ML estimates for materials that may not exist (not first-principles results).

| Compound | Space group | Method | Estimated energy gap [eV] |
|---|---|---|---|
| monoclinic Na3PO4 | P21, #4 | ML-HSE | 6.02 |
| triclinic ordered Y4Al1.5Ga1.5FeO12 | P-1, #2 | ML-HSE | 3.85 |
| triclinic ordered Sn0.5Ge1.5PbSe3 | P1, #1 | ML-DD-r²SCANH with spin-orbit coupling | 0.92 |
| orthorhombic SrCa2H6 | Pnma, #62 | ML-HSE | 4.07 |
| trigonal AgV2Se4 | P3m1, #156 | ML-HSE | 0.04 |
| Ti17H14ClN3O4 | C2/c | ML-HSE | 0.00 |
| monoclinic Sr2CaAl2As4 | C2/m, #12 | ML-HSE | 0.82 |
| triclinic Sc(NH3)2Br3 | P-1, #2 | ML-HSE | 4.55 |
| cubic spinel AgIn5S8 | F-43m, #216 | ML-HSE | 0.81 |
| triclinic AuIn24B7N32 | P1, #1 | ML-HSE | 0.73 |
| orthorhombic Be4Ga6O13 | Iba2, #45 | ML-HSEsol | 4.70 |
| monoclinic Mg7Cu | P2/m, #10 | ML-HSE | 0.00 |